Pm-3m KMnF3(111) on C2/m Ga2O3(100) by ML-r2SCAN+rVV10 (remark: this method failed a lab check) -> ideal work of separation (W_sep) 0.9 J/m²
film of 4H-CdBr2(0001) [4H polytype] on cubic AlP(111)B, coincidence cell 2 by ML-r2SCAN+rVV10 (remark: this method failed a lab check) -> ideal work of separation (W_sep) 0.3 J/m²